Q: What does ML-r2SCAN+rVV10 and r2SCAN give for LaRbS₉Si₃ in P222₁?
A: The largest longitudinal d is 1.9 pC/N.

Task: estimate the ML-r2SCAN result for Mg2Rh2B in Cmmm.
Answer: width of hyperbolic range 0.001 eV

Task: estimate the ML-r2SCAN result for Ti3NbIn2 in Pm-3.
Answer: interband ε2 (1.25 eV) 32.4

Task: estimate the ML-r2SCAN result for Mg₂Ni₄Rh₂Y₅Zn in P6/mmm.
Answer: interband ε2 (0.5 eV) 79

Task: estimate the ML-r2SCAN result for Al₃MnRh₄ in I4/mmm.
Answer: elastic constant (C11) 368 GPa

Task: estimate the ML-r2SCAN result for HfCoMo6 in P4/mmm.
Answer: mean sound speed 3.34 km/s

Task: estimate the ML-r2SCAN result for AsLa₁₀Rh₃Sn₃Y in R3̄m.
Answer: interband ε2 (3 eV) 14.3

Q: What does ML-r2SCAN with HSE06's shift give for a-Nb₂O₅–La₂O₃–ZrO₂ (51.4 mol% Nb₂O₅, 35.5 mol% La₂O₃, 13.1 mol% ZrO₂) (remark: a learned potential made the glass; this method failed a lab check)?
A: The refractive index at 633 nm is 2.115.

Q: What does ML-r2SCAN give for CoInNiTi in F4̄3m?
A: The longitudinal sound speed is 5.67 km/s.

Task: estimate the ML-r2SCAN result for Al₂CrLa₃MgS₁₀ in P1̄ (absolute temperature 300 K).
Answer: four phonon percent of heat carrying phonons scattering 5.70

Task: estimate the ML-r2SCAN+rVV10 result for Cl₁₂Dy₂N₃P₃Zn₁₂ in P1.
Answer: minimum lattice thermal conductivity 0.621 W/(m K)

Q: What does ML-r2SCAN+U give for Lu₄MnO₈Pt in P1̄?
A: The predicted gap slope with log volume is 0.41 eV.

Task: estimate the ML-r2SCAN result for B₄Fe₃Mg₂ in P2₁/c.
Answer: cohesive energy with spin-orbit coupling 4.82 eV/atom

Q: What does ML-r2SCAN give for F₆FeTe in R3̄?
A: The vibrational free energy (1000 K) is -325 meV/atom.

Task: estimate the ML-r2SCAN result for GaGeMg₄Pd₂ in R3̄m.
Answer: interband ε2 (1.5 eV) 23.5

Q: What does ML-r2SCAN give for GeTe₆Y₂Zr in P1̄?
A: The gap slope with pressure is -100 meV/GPa.

Task: estimate the ML-r2SCAN result for HfSnO4 in P21212 (at 300 K).
Answer: median speed (heat carriers) 2.98 km/s

Q: What does ML-r2SCAN and HSE06 give for EuHfF7 in P21?
A: The birefringence is 0.014.

Task: estimate the ML-r2SCAN result for Cu₂La₃Ni₂Si₄ in Immm.
Answer: longitudinal sound speed 5.34 km/s

Q: What does ML-HSE06 give for AgCsLiS₄Sb in P4̄2₁m?
A: The predicted least direct gap is 2.62 eV.

Q: What does ML-r2SCAN+rVV10 give for Bi₂SiSnTe₃Y₇ in Pmmn?
A: The bulk over shear modulus is 1.65.

Q: What does ML-r2SCAN give for Cs₂Li₂Se₇SnTe in C2/c?
A: The gap slope with pressure is -6 meV/GPa.

Q: What does ML-r2SCAN+rVV10 give for Ba₄In₆O₂₁Pb₈ in Cmcm?
A: The predicted least direct gap is 2.04 eV.

Task: estimate the ML-r2SCAN+U+rVV10 and HSE06 result for F₁₂Fe₂Mg in P1̄.
Answer: total infrared intensity 4636 km/mol